## β-Ga0.75Al1.25O3/β-In0.25Al0.75GaO3 heterojunction, strained to β-Al0.25Ga1.75O3 (001)
an ML model of a dielectric-dependent hybrid with spin–orbit coupling results
remark: this method failed a lab check
hole barrier from the first layer into the second: -0.17 eV

## Sr0.5Ba0.5TiO3/CaTiO3 heterojunction, strained to Ba0.5Sr0.5TiO3 (001)
an ML model of a dielectric-dependent hybrid with spin–orbit coupling results
remark: this method failed a lab check
hole barrier from the first layer into the second: 0.22 eV

## K0.5Ag0.5SbO3/La0.5Bi0.5ScO3 on K0.5Ag0.5SbO3(001)
an ML model of a dielectric-dependent hybrid with spin–orbit coupling results
remark: this method failed a lab check
hole barrier from the first layer into the second: -0.52 eV

## PbTi0.25Zr0.75O3/KNbO3 heterojunction, strained to SrZr0.75Hf0.25O3 (001)
an ML model of a dielectric-dependent hybrid with spin–orbit coupling results
remark: this method failed a lab check
hole barrier from the first layer into the second: 0.51 eV

## Ca0.5Pb0.5Zr0.5Hf0.5O3/AgTaO3 heterojunction, strained to KTaO3 (001)
an ML model of a dielectric-dependent hybrid with spin–orbit coupling results
remark: this method failed a lab check
hole barrier from the first layer into the second: 0.48 eV

## β-Ga1.25In0.75O3/β-Al0.75In0.5Ga0.75O3 heterojunction, strained to β-Ga2O3 (010)
an ML model of a dielectric-dependent hybrid with spin–orbit coupling results
remark: this method failed a lab check
hole barrier from the first layer into the second: 0.12 eV

## Pb0.5Sr0.5SnO3/BiYO3 heterojunction, strained to SrTiO3 (001)
an ML model of a dielectric-dependent hybrid with spin–orbit coupling results
remark: this method failed a lab check
hole barrier from the first layer into the second: -0.59 eV

## BaSnO3/KTaO3 heterojunction, strained to CaHf0.5Sn0.5O3 (001)
an ML model of a dielectric-dependent hybrid with spin–orbit coupling results
remark: this method failed a lab check
hole barrier from the first layer into the second: -0.40 eV

## Ag0.5Na0.5TaO3/KNb0.75Ta0.25O3 heterojunction, strained to K0.5Ag0.5TaO3 (001)
an ML model of a dielectric-dependent hybrid with spin–orbit coupling results
remark: this method failed a lab check
hole barrier from the first layer into the second: 0.36 eV

## LaSc0.75Al0.25O3/Pb0.5Ba0.5TiO3 heterojunction, strained to SrTiO3 (001)
an ML model of a dielectric-dependent hybrid with spin–orbit coupling results
remark: this method failed a lab check
hole barrier from the first layer into the second: -0.94 eV

## β-In0.5Al1.5O3/β-AlGa0.75In0.25O3 heterojunction, strained to β-In0.25Ga1.75O3 (010)
an ML model of a dielectric-dependent hybrid with spin–orbit coupling results
remark: this method failed a lab check
hole barrier from the first layer into the second: -0.17 eV

## Ba0.5Pb0.5Zr0.25Hf0.75O3/Sr0.5Pb0.5SnO3 on NdScO3(001)
an ML model of a dielectric-dependent hybrid with spin–orbit coupling results
remark: this method failed a lab check
hole barrier from the first layer into the second: 0.10 eV

## BiScO3/SrSn0.25Hf0.75O3 heterojunction, strained to SrZrO3 (001)
an ML model of a dielectric-dependent hybrid with spin–orbit coupling results
remark: this method failed a lab check
hole barrier from the first layer into the second: 1.21 eV

## PbTiO3/Sr0.5Ba0.5TiO3 heterojunction, strained to KTa0.75Nb0.25O3 (001)
an ML model of a dielectric-dependent hybrid with spin–orbit coupling results
remark: this method failed a lab check
hole barrier from the first layer into the second: 0.82 eV

## β-In0.25Ga1.75O3/β-Al0.25In0.25Ga1.5O3 on β-Al0.25In0.5Ga1.25O3(−201)
an ML model of a dielectric-dependent hybrid with spin–orbit coupling results
remark: this method failed a lab check
hole barrier from the first layer into the second: -0.01 eV

## β-AlGa0.75In0.25O3/β-Al0.25In0.25Ga1.5O3 heterojunction, strained to β-Al1.5Ga0.5O3 (010)
an ML model of a dielectric-dependent hybrid with spin–orbit coupling results
remark: this method failed a lab check
hole barrier from the first layer into the second: -0.10 eV